Crystal & Symmetry & Case & Theory & Remark & Result \\
\hline
N1 Se9 Si3 Y13 & R3 & (4-1-32)-oriented surface & ML-RPBE & - & E$_{ad}$ of N using RPBE -1.06 eV \\
F3 H3 N1 Na1 O3 Se3 Te1 & Pnma & - & ML-r2SCAN+rVV10 & without LO-TO splitting & maximum zone-center phonon frequency (no LO-TO splitting) 3728 1/cm \\
Fm-3m HgF2(100) on C2/m BiS2(10-1) & - & - & ML-r2SCAN+rVV10 with HSE06 band edges & - & valence band offset (film relative to the substrate) -2.09 eV \\
In2 Pt1 Sn1 & Cmcm & - & ML-DFT (r2SCAN) & - & modulus of elasticity in shear 24.5 GPa \\
H1 Mn1 N3 Ni1 & Cmc2$_1$ & - & ML-r2SCAN+U & without LO-TO splitting & maximum zone-center phonon frequency (no LO-TO splitting) 3067 1/cm \\
NiY electrode on a-ZrO$_2$ & - & - & ML-DFT (r2SCAN) & a learned potential made the glass & work of separation W$_{sep}$ without relaxation 3.67 J/m² \\
Au2 Hf1 Mg1 & P2 & (001)-oriented surface & ML-DFT (PBEsol) & - & vacuum work function 4.03 eV \\
Ca1 Ge1 N2 & Pna2$_1$ & single Ge ↔ N site swap, charge: 0 & ML-DFT (r2SCAN) & - & close anti-site pair energy 5.41 eV \\
Os1 Si5 & C2/m & - & ML-DFT (r2SCAN) & - & heat of formation -0.07 eV per atom \\
MgAu2Al2 & I4/mmm & - & ML-DFT (r2SCAN) & - & predicted band gap 0.00 eV \\
BaMg2O3 & Immm & - & ML-GW (G0W0 from r2SCAN) & - & predicted band gap 5.66 eV \\
Al2Cu7Si7Au4 & Cmcm & - & ML-DFT (r2SCAN) & - & predicted band gap 0.00 eV \\
La1 Os4 P12 & Im-3 & - & ML-DFT (r2SCAN) & - & plasma frequency ω$_p$ 1.73 eV \\
Cr(110)/HfGeO$_4$(001) interface & - & - & ML-r2SCAN+rVV10 with HSE06 band edges & - & n-type SBH 1.86 eV \\
As12 Bi3 Mg1 & P4/mmm & - & ML-DFT (r2SCAN) & - & predicted band gap 0.00 eV \\
monolayer Sb2Te3 on NbC(100) & - & - & ML-r2SCAN+rVV10 with HSE06 band edges & this method failed a lab check & n-type SBH -0.37 eV \\
C$_{16}$H$_6$O$_8$Pb$_2$ & C2/m & nitrogen substituting for oxygen (NO) & ML-r2SCAN+rVV10 with HSE06 band edges & further charges may be stable & (0/+1) thermodynamic transition level above the valence band edge 0.41 eV \\
Au1 Ga2 N3 & Cmc2$_1$ & at 300 kelvin & ML-DFT (r2SCAN) & - & κ$_L$ (isotopically pure) 18.6 W/(m K) \\
CoSn(0001) (P6/mmm) on top of Sb$_2$S$_3$(100) (Pnma) & - & - & ML-r2SCAN+rVV10 & this method failed a lab check & work of interfacial separation 1.81 J/m² \\
BaSr3CaAs4 & Pc & temperature: 300 & ML-DFT (r2SCAN) & - & isotropic average of the lattice thermal conductivity tensor at room temperature without isotopic disorder (phonon Boltzmann equation, r2SCAN meta-GGA) 1.32 W/(m K) \\
In3AlO6 & R-3 & B on In's site, in the growth that favours it most & ML-r2SCAN with HSE06 band edges & further charges may be stable & formation energy ΔE$_f$ with the Fermi level at the center of the bandgap 1.67 eV \\
Li1 O2 & R-3m & - & ML-DFT (r2SCAN) & - & r2SCAN plasma frequency 2.15 eV \\
Ca30 Cd8 Li2 O39 & P-4m2 & neutral oxygen vacancy (VO), oxygen chemical potential at its upper limit & ML-DFT (r2SCAN) & - & E$_f$ 4.27 eV \\
Ag2 Ga3 Pd13 Sb9 & P6$_3$/mcm & - & ML-DFT (r2SCAN) & - & heat of formation -0.39 eV per atom \\